Calculated results with some random noise added

Task: estimate the approximate HSE06 result for Al on Ga's site next to Sc on Ga's site in wurtzite GaN [P63mc].
Answer: binding energy for neutral pair from neutral constituents (positive means attraction) -0.07 eV

Q: What does approximate HSE06 give for a defect pair of a vanadium dopant on a silicon site and a gallium dopant on a silicon site in 4H-SiC?
A: The binding energy for EF = Ev + Eg/2 (positive means attraction) is 0.14 eV.

Q: What does approximate HSE06 give for the C_Si–As_Si pair in Si?
A: The binding energy for As_Si[+1] + C_Si[0] + 2 e⁻ -> (As_Si-C_Si)[-1] (positive means attraction) is -0.43 eV.

Task: estimate the approximate HSE06 result for B on Si's site next to C on Si's site in α-quartz SiO2 [P3221].
Answer: binding energy for B_Si[0] + C_Si[0] -> (B_Si-C_Si)[0] (positive means attraction) 0.73 eV

Q: What does approximate HSE06 give for Ga on As's site in zinc-blende GaAs [F-43m]?
A: The (0/-1) thermodynamic transition level above the valence band edge is 0.12 eV.

Task: estimate the approximate HSE06 result for the F_i–C_O pair in bixbyite In2O3 [Ia-3] (remark: C_O–F_i(+2) can rearrange into a lower defect; the host may rearrange around C_O(+4); F_i can rearrange into a lower defect).
Answer: binding energy for C_O[+4] + F_i[-1] + e⁻ -> (C_O-F_i)[+2] (positive means attraction) 1.25 eV

Task: estimate the approximate r2SCAN result for Ni migration by the interstitial mechanism in LiTaO3 [R3c] (rhombohedral, charge +2, unpaired electrons: 2).
Answer: (0 0 1) in-plane migration barrier 1.8 eV

Task: estimate the approximate HSE06 result for the V_Ga–Te_As pair in CuAu-I ordered In0.5Ga0.5As (alloy with ordered site occupancy).
Answer: (-1/-2) thermodynamic transition level above the valence band edge 0.6 eV

Task: estimate the approximate HSE06 result for the V_Mo–P_S pair in 2H-MoS2 [P63/mmc] (remark: P_S–v_Mo(-1) can rearrange into a lower defect; P_S–v_Mo can rearrange into a lower defect).
Answer: (-1/-2) thermodynamic transition level below the conduction band edge 0.3 eV

Task: estimate the approximate r2SCAN result for copper-vacancy-assisted migration of copper-site zirconium in Cu.
Answer: 3D migration barrier 1.11 eV

Q: What does approximate HSE06 give for the O_N–Ca_Al pair in AlN?
A: The binding energy for p-type limit, EF = Ev (positive means attraction) is 0.19 eV.

Q: What does approximate HSE06 give for Br migration by the interstitial mechanism in MgO [Fm-3m] (rock-salt, charge +1) (remark: The lowest form's or the saddle's largest moves, in the smaller cell and then in HSE06, add up to over 0.8 Å, so HSE06's value is less sure)?
A: The 3D migration barrier is 2.6 eV.

Task: estimate the approximate HSE06 result for the O_As–O_As pair in AlAs.
Answer: binding energy for O_As[+1] + O_As[+1] -> (O_As-O_As)[+2] (positive means attraction) -0.22 eV

Q: What does approximate HSE06 give for the W_Hf–S_O pair in monoclinic HfO2 (remark: some electrons of S_O–W_Hf(-3) may be the host's own; some electrons of W_Hf(-3) may be the host's own; a level of S_O–W_Hf may be missing)?
A: The binding energy for S_O[0] + W_Hf[-3] -> (S_O-W_Hf)[-3] (positive means attraction) is 1.27 eV.

Task: estimate the approximate HSE06 result for the V_P–Mg_Ga pair in GaP.
Answer: (-2/-3) thermodynamic transition level above the valence band edge 1.99 eV

Q: What does approximate r2SCAN give for Pt migration by the interstitial mechanism in BN [F-43m] (zinc-blende, charge 0)?
A: The 3D migration barrier is 4.56 eV.